All results below come from a machine-learned surrogate that estimates what the named method would give; none is a calculation or measurement. Some random noise has been added.

As for the Hf_i defect at the interface that Ge(111) forms with Mo3Ge (A15) (remark: an idealized interface), the dopant segregation energy with surrogate r2SCAN comes out at -2.3 eV.
The interface segregation energy (lowest-energy interface site minus semiconductor bulk site) for the Ga-on-Ge substitution at the junction of Rh and Ge(110) (remark: an idealized interface), according to surrogate r2SCAN, is -0.6 eV.
Next is Zn at a site normally held by Si at the interface of Hf4CuSi4 on SiGe(110) (remark: an idealized interface), where surrogate r2SCAN puts the interfacial segregation energy at about -1.9 eV.
In the case of an interface between Ti2Pd3 and Si(001) containing the Na_i defect (remark: an idealized interface), the interfacial dopant segregation energy from surrogate r2SCAN is -1.31 eV.
According to surrogate r2SCAN, the segregation energy (minimum dopant energy over interface sites minus its energy within the semiconductor) for substitutional B at the boundary between Si(111) and a film of Pb (remark: an idealized interface) equals -0.27 eV.
This section concerns the Cu_i defect at the plane of contact between amorphous Ta0.6Si0.4O2.3 and Si(001) (remark: an idealized interface; a learned potential made the glass), whose segregation energy per atom (most stable interface position minus a position inside the semiconductor) in surrogate r2SCAN is about -0.1 eV.
Note that the surrogate r2SCAN segregation energy per dopant atom for one Hf atom in an interstitial position at the buried interface of PdH-covered Ge(110) (remark: an idealized interface) is about -3.06 eV.
The surrogate r2SCAN prediction for the dopant segregation energy of the TiSi (FeB type)/Ge(110) interface with a substitutional Te atom (remark: an idealized interface) is -2.6 eV.
Surrogate r2SCAN | the Ni interstitial located at the Si(110)/Ta3Sn boundary (remark: an idealized interface) | interfacial dopant segregation energy | -2.1 eV
The surrogate r2SCAN data give the segregation energy (dopant energy at the best interface site minus that inside the semiconductor) for a single Cu interstitial where LaSi2 (ThSi2 type) meets SiGe(001) (remark: an idealized interface) as -2.0 eV.
If you need the dopant segregation energy (best interface site relative to the semiconductor interior, negative if the interface is preferred) for an extra Zn atom between lattice sites at the interface of VIr (relaxed from COD 2310206) on Si(111) (remark: an idealized interface), surrogate r2SCAN gives -1.9 eV.
The surrogate r2SCAN result for the segregation energy (best interface site versus semiconductor bulk, negative values favour pile-up) of the ScAs (rock salt)/Si(001) interface with the Bi_Si substitutional defect (remark: an idealized interface) is -0.9 eV.
We consider the Ru_i defect placed at the Mo3Ge-on-Si(110) interface (remark: an idealized interface), for which the surrogate r2SCAN segregation energy (dopant energy at the best interface site minus that inside the semiconductor) is -2.16 eV.
Next is K on Si(111) with substitutional Sb at the interface (remark: an idealized interface), where surrogate r2SCAN puts the best-site segregation energy at -1.76 eV.
For a single vanadium interstitial placed at the amorphous Zr0.9Al0.1O1.95-on-Si(001) interface (remark: an idealized interface; a learned potential made the glass), surrogate r2SCAN gives the best-site segregation energy (interface minus semiconductor interior) as -0.6 eV.
